# Approximate values from a learned model

Formula & Symmetry & Case & Theory & Remark & Result \\
\hline
tetragonal Pt₇Ho & P-4n2, No. 118 & - & ML-r2SCAN meta-GGA & - & Drude plasma frequency 4.53 eV \\
triclinic Ag₂KSbS₃ & P-1, No. 2 & K interstitial (Kᵢ), in the growth that favours it most & ML-r2SCAN+rVV10 with HSE06 band edges & further charges may be stable & formation energy with the Fermi level at midgap 1.68 eV \\
rhombohedral Sb (0001)/zinc-blende BN (111)B interface & - & - & ML-r2SCAN+rVV10 & this method failed a lab check & work of separation 0.69 J m-2 \\
bcc tungsten & - & dilute Rh impurity & ML-r2SCAN meta-GGA & - & E_sol relative to the pure solute element 0.97 eV \\
tetragonal MnAc₂O₄ & P4₂/ncm, No. 138 & - & ML-r2SCAN+U & - & estimated E_gap 1.67 eV \\
amorphous S₀.₇₉Ge₀.₁₃As₀.₀₈ & - & - & ML-r2SCAN+D3 & a learned potential made the glass & estimated E_g excluding tail states 2.39 eV \\
tetragonal Sn₄Mg₃YBa₂ & P-4m2, No. 115 & - & ML-r2SCAN meta-GGA & - & estimated E_gap 0.00 eV \\
tetragonal SnAcKO₄ & I4mm, No. 107 & Acᵢ diffusion, ion charge: 2, path: the easiest & ML-HSE06 on a learned potential's paths & - & activation energy for migration 1.25 eV \\
triclinic Ge₁₀H₁₂ClV₃O & P-1, No. 2 & - & ML-HSE06 hybrid DFT & - & estimated E_gap 1.18 eV \\
Pt₃Sn (111)/Ti-terminated Ti₂AlN (0001) (211 MAX structure) interface & - & - & ML-r2SCAN+rVV10 & this method failed a lab check & work of separation 5.16 J m-2 \\
orthorhombic PbNa₆I₈ & C222₁, No. 20 & - & ML-r2SCAN+rVV10 & - & electron effective mass 1.00 m_0 \\
SrSi/Ge (111) stack & - & - & ML-r2SCAN with HSE06 band edges & this method failed a lab check & electron injection barrier 0.59 eV \\